Machine-learning estimates for materials that may not exist (not simulated directly).

When orthorhombic AlMo (Pmma) is calculated with ML-r2SCAN, the highest phonon frequency is 392 cm-1.
We ran ML-r2SCAN on cubic CdPdSe (P213) and found that its highest phonon frequency is 201 cm-1.